Estimates for ideal, clean interfaces

According to ML-predicted r²SCAN+rVV10, Fd-3m SrPd2(100) on Pbam Bi2Al4O9(100) (remark: this method failed a lab check: work of separation) has a work of separation of 2.16 J/m².
At the ML-predicted r²SCAN+rVV10 level, bcc vanadium(100) grown on tetragonal Zr2Ni(211) shows a work of separation of 4.18 J/m².
According to ML-predicted r²SCAN+rVV10, fluorite-type PtIn2(111) grown on trigonal Ti6O(0001) has a work of separation of 2.81 J/m².
According to ML-predicted r²SCAN+rVV10, orthorhombic scandium(III) selenide (001) grown on tetragonal InGaSb2(100) [zincblende (110)] has a work of separation of 0.47 J/m².
At the ML-predicted r²SCAN+rVV10 level, WC-type molybdenum phosphide (10-11) grown on silica(100) [I-42d] (remark: this method failed a lab check: work of separation) shows a work of separation of 2.08 J/m².
According to ML-predicted r²SCAN+rVV10, indium monoselenide (0001) [P-6m2] grown on cubic gallium phosphide (110) has a work of separation of 0.19 J/m².
At the ML-predicted r²SCAN+rVV10 level, tetragonal Ti3Ge(110) grown on tetragonal niobium arsenide (001) shows a work of separation of 4.96 J/m².
According to ML-predicted r²SCAN+rVV10, trigonal magnesium iodide (01-11) grown on trigonal lanthanum oxysulfide (01-11) has a work of separation of 0.95 J/m².
At the ML-predicted r²SCAN+rVV10 level, tetragonal pentavanadium trisilicide (110) grown on orthorhombic indium oxyfluoride (011) (remark: this method failed a lab check: work of separation) shows a work of separation of 2.57 J/m².
According to ML-predicted r²SCAN+rVV10, rutile ruthenium dioxide (110) grown on cubic indium arsenide (100) (remark: this method failed a lab check: work of separation) has a work of separation of 1.53 J/m².
At the ML-predicted r²SCAN+rVV10 level, rhombohedral diyttrium carbide (0001) grown on cubic YIr2(110) shows a work of separation of 3.3 J/m².
According to ML-predicted r²SCAN+rVV10, fcc gold(111) grown on tetragonal zirconium dihydride (101) has a work of separation of 2.28 J/m².